{"compound": "PtAuF6", "space_group": "P-1, #2", "method": "ML-hybrid DFT (HSE06)", "estimated electronic band gap [eV]": 2.4}
{"compound": "Sr2La2CuMnO8", "space_group": "C2/m, #12", "method": "ML-hybrid DFT (HSE06)", "estimated electronic band gap [eV]": 1.6}
{"compound": "SnSi2S6", "space_group": "C2/c, #15", "method": "an ML model of an optimally tuned hybrid with spin-orbit coupling", "estimated electronic band gap [eV]": 3.3}
{"compound": "Rb2Sc2PaCu2Se7", "space_group": "P-1", "method": "ML-hybrid DFT (HSE06)", "estimated electronic band gap [eV]": 1.7}
{"compound": "HgMgSb4", "space_group": "F222, #22", "method": "ML-hybrid DFT (HSE06)", "estimated electronic band gap [eV]": 0.6}
{"compound": "Rb2Na2NbAl2F15", "space_group": "C2, #5", "method": "ML-hybrid DFT (HSE06)", "estimated electronic band gap [eV]": 6.9}
{"compound": "Cd15FeSi16N32", "space_group": "P1, #1", "method": "ML-hybrid DFT (HSE06)", "estimated electronic band gap [eV]": 2.0}
{"compound": "K4Sr2TiP4", "space_group": "Cc, #9", "method": "ML-GW (G0W0@r2SCAN)", "estimated electronic band gap [eV]": 2.3}